Estimates for ideal, clean interfaces

At the ML-estimated r2SCAN+rVV10 level, a TaSi$_{2}$(0001) (P6$_{4}$22)/Mg(0001) (P6$_{3}$/mmc) junction shows an interface separation energy of 2.2 J/m².
At the ML-estimated r2SCAN+rVV10 level, an YMg(100) (Pm-3m)/Cs$_{2}$HgO$_{2}$(101) (I4/mmm) junction (remark: this method failed a lab check: work of separation) shows an interface separation energy of 2 J/m².
At the ML-estimated r2SCAN+rVV10 level, a BaAg$_{2}$(121) (Imma)/NiSb(10-11) (P6$_{3}$/mmc) junction shows an interface separation energy of 1.7 J/m².
According to ML-estimated r2SCAN+rVV10, Im-3m Li(110) on P-3m1 Co2AlSi2(0001) has an interface separation energy of 2.6 J/m².
At the ML-estimated r2SCAN+rVV10 level, a LaS(100) (Fm-3m)/CdS(10-10) (P6$_{3}$mc) junction (remark: this method failed a lab check: work of separation) shows an interface separation energy of 1 J/m².
According to ML-estimated r2SCAN+rVV10, Fm-3m Co2MnAl(111) on P21/c GeS2(001) (remark: this method failed a lab check: work of separation) has an interface separation energy of 2.5 J/m².
According to ML-estimated r2SCAN+rVV10, a PtAl(111) (P2$_{1}$3)/Cu(111) (Fm-3m) junction has an interface separation energy of 3.2 J/m².
According to ML-estimated r2SCAN+rVV10, a FePt(101) (P4/mmm)/TiO(001) (C2/m) junction has an interface separation energy of 3.1 J/m².
At the ML-estimated r2SCAN+rVV10 level, W(110)/VSi$_{2}$(11−21) (remark: this method has passed no lab check, and failed one on pairs that react) shows a work of interfacial separation per unit area of 4.8 J/m².
At the ML-estimated r2SCAN+rVV10 level, a HfB$_{2}$(10-11) (P6/mmm)/Pr(0001) (P6$_{3}$/mmc) junction shows an interface separation energy of 2.8 J/m².
At the ML-estimated r2SCAN+rVV10 level, an InBi(102) (P4/nmm)/Cu(100) (Fm-3m) junction shows an interface separation energy of 1.5 J/m².
At the ML-estimated r2SCAN+rVV10 level, a Tc(10-11) (P6$_{3}$/mmc)/TmTl(110) (Pm-3m) junction shows an interface separation energy of 3.3 J/m².
At the ML-estimated r2SCAN+rVV10 level, Pm-3m TiTc(111) on Pmmn Cu3Al(100) shows an interface separation energy of 3.5 J/m².
At the ML-estimated r2SCAN+rVV10 level, a VN(100) (Fm-3m)/TiC(100) (Fm-3m) junction shows an interface separation energy of 1.4 J/m².
According to ML-estimated r2SCAN+rVV10, a MoC(10-10) (P-6m2)/Pb$_{2}$ZrTiO$_{6}$(110) (I4mm) [perovskite (100)] junction (remark: this method failed a lab check: work of separation) has an interface separation energy of 1.2 J/m².
At the ML-estimated r2SCAN+rVV10 level, Al$_{3}$Sc(111)/Ga-terminated Ti$_{2}$GaC(0001) (remark: this method has passed no lab check, and failed one on pairs that react) shows a work of interfacial separation per unit area of 2.5 J/m².